| compound | space group | system | functional | remark | result |
|---|---|---|---|---|---|
| Pm-3m ScPt(110) on Immm Sr2PdO3(001) | - | - | ML-r²SCAN+rVV10 with HSE06 band edges | this method failed a lab check | electron barrier height 0.41 eV |
| Ti5Sn3 contact to GaAs(110) | - | - | ML-DFT-r2SCAN | - | interfacial energy per unit area (γ_int) -0.02 J/m² |
| CsN6Sn4Th5 | P4_2/mcm, no. 132 | - | ML-r²SCAN+rVV10 | - | B0 58 GPa |
| Al2Hf3O14Sr5 | C2, no. 5 | - | ML-DFT-r2SCAN | without LO-TO splitting | highest Γ-point phonon frequency 856 cm^-1 |
| AsGeVZn | Cc, no. 9 | vacancy on the vanadium sublattice (v(V)) | ML-DD-RSH-CAM | further charges may be stable | acceptor ionization energy (0/-1) 0.40 eV |
| L21 Ni2SnZr | - | - | ML-DFT-r2SCAN | - | intrinsic resistivity at 300 K 54 μΩ·cm |
| NRe3Ti4 | R-3m, no. 166 | - | ML-DFT-r2SCAN | - | intrinsic resistivity at 300 K 15.8 μΩ·cm |
| ZrCo2 on Ge(110) | - | - | ML-DFT-r2SCAN | - | interfacial energy per unit area (γ_int) 0.48 J/m² |
| Sr2Zn7Au | P-4m2 | - | ML-DFT-r2SCAN | - | plasma frequency ωp 5.48 eV |
| NbRhSi | Pnma, no. 62 | (001) surface | ML-DFT-r2SCAN | - | electron work function 4.19 eV |
| PbI2 monolayer contacted by ZrTe2 | - | - | ML-r²SCAN+rVV10 | - | unrelaxed work of adhesion 0.20 J/m² |
| KO6RuTe | P312, no. 149 | (0001) surface, from the bulk band edges | ML-DFT-r2SCAN | - | ionization energy 4.44 eV |
| Hf2Sc2O7 | Fd-3m | Sc migration by the vacancy mechanism, charge: 3, path: the easiest | ML-r²SCAN+U on a learned potential's paths | - | diffusion barrier 2.01 eV |
| Al6Dy2PtSi4 | R-3m, no. 166 | - | ML-DFT-r2SCAN | - | B0 96 GPa |
| junction between Zn0.75Cd0.25O and Mg0.375Cd0.25Zn0.375O (substrate: Cd0.125Zn0.875O(0001)) | - | - | ML-HSE06+SOC | this method failed a lab check | Ev(first layer) - Ev(second layer) 0.35 eV |
| crystalline ScWN2 on amorphous HfO2 with 4.5 O/nm² between them | - | - | ML-DFT-r2SCAN | a learned potential made the glass; this method failed a lab check | metal gate effective work function 4.53 eV |
| ZrSi2(021) on a trigonal La2O3(0001) substrate | - | - | ML-r²SCAN+rVV10 | this method failed a lab check | interface separation energy 1.13 J/m² |
| a-Ge–Sb–Se–S (32 at.% Ge, 31 at.% Sb, 4 at.% Se and 33 at.% S) | - | - | ML-r²SCAN+rVV10 | a learned potential made the glass | density ρ 4.61 g cm⁻³ |
| Ba6FeO15TaTi2 | Fm-3m, no. 225 | - | ML-r²SCAN+U | - | predicted bandgap 0.84 eV |
| amorphous Cu54Ge22In13Hf11 oxide | - | - | ML-DFT-r2SCAN | a learned potential made the glass | static dielectric constant 13.1 |
| Ni–Ta–Mo metallic glass (64 at.% Ni, 18 at.% Ta and 18 at.% Mo) | - | - | ML-DFT-r2SCAN | a learned potential made the glass | formation energy per atom -0.01 eV atom⁻¹ |
| PrOBr(001) on a ZnTe(110) substrate | - | - | ML-r²SCAN+rVV10 | this method failed a lab check | interface separation energy 0.17 J/m² |
| Mg8Al3ZnSb6As6 | I4mm | - | ML-DFT-r2SCAN | - | predicted bandgap 0.00 eV |
| GaMg15O31PZn16 | Cm, no. 8 | (100) surface | ML-DFT-r2SCAN | - | surface energy γ 1.08 J/m² |
| Ni4Th3 | Pmc2_1, no. 26 | - | ML-r²SCAN+rVV10 | - | B0 105 GPa |
| Mg2ZnS3 | Cc | - | ML-r²SCAN+rVV10 | - | effective mass (holes) 1.34 mₑ |
| a-La0.8P0.2O1.5 in contact with Si3Ge | - | - | ML-r²SCAN with hybrid band edges | a learned potential made the glass; this method failed a lab check | conduction band offset (CBO, the insulator minus the semiconductor) 2.55 eV |
| junction between KNbO3 and YInO3 (substrate: Y0.5Bi0.5LuO3(001)) | - | - | an ML model of a dielectric-dependent hybrid+SOC | this method failed a lab check | Ev(first layer) - Ev(second layer) 0.25 eV |
| Ir | Fm-3m | dilute Co solute | ML-DFT-r2SCAN | - | E_sol relative to the pure solute element 0.12 eV |
| InSi3/a-ZrO2 | - | - | ML-DFT-r2SCAN | a learned potential made the glass; this method failed a lab check | metal gate effective work function 3.92 eV |
| amorphous Sr61Nb39 oxide | - | - | ML-r²SCAN with HSE06's shift | a learned potential made the glass; this method failed a lab check | predicted E_Tauc 4.81 eV |
| Ti2Mn2Nb2NiTeRu4 | Fm-3m | - | ML-DFT-r2SCAN | - | modulus of elasticity in shear 86 GPa |